# Surrogate-model predictions (not simulated directly)

Formula & Symmetry & System & Functional & Remark & Result \\
\hline
Be$_2$Hg$_4$PoS$_2$Se$_3$ & I4$_1$/amd & - & ML-HSE06 & - & estimated band gap 0.6 eV \\
SiC$_6$Bi$_2$H$_{18}$Cl$_4$ & P2$_1$/c & - & ML-HSE06 & - & estimated band gap 4.4 eV \\
intermetallic Sr$_2$AgZn$_5$ & Cmcm & - & ML-r2SCAN & - & plasma frequency ω$_p$ 3.7 eV \\
V6Mo5Ru & Immm & - & ML-r2SCAN & - & plasma frequency ω$_p$ 6.4 eV \\
intermetallic AgZn$_5$ & P$\bar{6}$2m & - & ML-r2SCAN+rVV10 & - & enthalpy of formation 0.0 eV/atom \\
GdCr4Mg8 & I4/mmm & - & ML-r2SCAN & - & enthalpy of formation 0.1 eV/atom \\
junction between PbTiO$_3$ and SrZrO$_3$, (001) orientation, at the in-plane lattice constant of NdGaO$_3$ & - & - & an ML model of a dielectric-dependent hybrid+SOC & this method failed a lab check & hole barrier from PbTiO$_3$ into SrZrO$_3$ 1.6 eV \\
Sr$_4$As$_2$O(001) (I4/mmm) with a WO$_3$(001) (P4/nmm) overlayer & - & - & ML-r2SCAN+rVV10 & this method failed a lab check & work of separation (WoS) 1.1 J/m² \\
Gd(OH)3 & R-3 & - & ML-r2SCAN+rVV10 & - & enthalpy of formation -2.1 eV/atom \\
barium tin mercury telluride (Ba$_3$Sn$_2$Hg$_2$Te$_6$) & P$\bar{1}$ & - & ML-HSE06 & - & estimated band gap 1.2 eV \\
strontium zinc titanium oxide (SrZnTi$_2$O$_6$) & R3 & Zn$_{i}$ defect & an ML model of the study of a defect (r2SCAN, against HSE06's band edges) & further charges may be stable & ΔH$_f$ of the defect at E$_F$ = E$_{VBM}$ + E$_g$/2 in its most favorable growth limit 0.0 eV \\
lithium barium calcium phosphide (Li$_2$BaCaP$_2$) & P$\bar{3}$m1 & Va$_{P}$ defect & ML-DD-RSH-CAM & further charges may be stable & (+1/0) donor level above the valence band 1.5 eV \\
Cu(100)/SnO monolayer junction & - & - & ML-r2SCAN+rVV10 with HSE06 band edges & this method failed a lab check & electron barrier height 1.6 eV \\
Ac3Ga5O12 & Ia-3d & Ac vacancy, in the growth that favours it most & ML-r2SCAN with HSE06 band edges & further charges may be stable & defect formation energy at mid-gap 3.8 eV \\
ScNiBC & P4/nmm & - & ML-r2SCAN & - & bulk modulus B 193 GPa \\
LiMgGa2SbTe3 & Cm & - & ML-r2SCAN+rVV10 & - & enthalpy of formation -0.6 eV/atom \\